Output of a DFT surrogate for materials that may not exist

When YZn6Ni3Ir6Au4 (C2/m, no. 12) is calculated with ML-DFT (r2SCAN), the E_coh with spin-orbit coupling is 4.2 eV atom⁻¹.

When caesium tetraiodocadmate (P21/m, no. 11) is calculated with ML-r2SCAN+rVV10, the E_coh with spin-orbit coupling is 2.4 eV atom⁻¹.

We ran ML-DFT (r2SCAN) on Ir9In2Sb (P4/mmm, no. 123) and found that its E_coh with spin-orbit coupling is 5.3 eV atom⁻¹.

When Pd5Zn2Au3 (C2/m, no. 12) is calculated with ML-DFT (r2SCAN), the E_coh with spin-orbit coupling is 3.7 eV atom⁻¹.